Machine-learning estimates:

crystal; theory; remark; work of separation [J/m²]
Pt2Si3(0001) with a LaOS(110) overlayer; ML-r2SCAN+rVV10; this method failed a lab check; 1.51
R-3m GeSb2Te4(0001) on I4/mmm NbGa3(101); ML-r2SCAN+rVV10; this method failed a lab check; 1.17
Fm-3m NbC(100) on Ia-3 Dy2O3(110); ML-r2SCAN+rVV10; this method failed a lab check; 1.21
Ti(10-10) with a Li(100) overlayer; ML-r2SCAN+rVV10; this method failed a lab check; 1.91
TaMoN(001) with a La2Hf2O7(110) overlayer; ML-r2SCAN+rVV10; this method failed a lab check; 1.10
Cu3Al(021) with a Cu2CdSiTe4(001) overlayer; ML-r2SCAN+rVV10; this method failed a lab check; 1.19
KYS2(10-14) with a SiC(110) [F-43m] overlayer; ML-r2SCAN+rVV10; this method failed a lab check; 1.03
Ag2BaGeS4(110) with a Nb(111) overlayer; ML-r2SCAN+rVV10; this method failed a lab check; 2.76
MgO(100) with a HfGeTe4(010) overlayer; ML-r2SCAN+rVV10; this method failed a lab check; 0.29
I4/mmm Cs2HgO2(001) on P21/c CaTiSiO5(100); ML-r2SCAN+rVV10; this method failed a lab check; 0.28
hexagonal BN(0001) with an IrO2(100) overlayer; ML-r2SCAN+rVV10; this method failed a lab check; 0.39
Fd-3m SrPd2(110) on I4/mmm Tb2O2Te(102), fit 2; ML-r2SCAN+rVV10; this method failed a lab check; 1.34
LaZn5(11-21) with a TlInTe2(110) overlayer; ML-r2SCAN+rVV10; this method failed a lab check; 0.86
W2C(111) with a Cu2ZnSiTe4(103) overlayer; ML-r2SCAN+rVV10; this method failed a lab check; 2.56
Rh(111) with a LaB6(111) overlayer; ML-r2SCAN+rVV10; this method failed a lab check; 3.52
NiSi(111) with a CaAg(001) overlayer; ML-r2SCAN+rVV10; this method failed a lab check; 2.48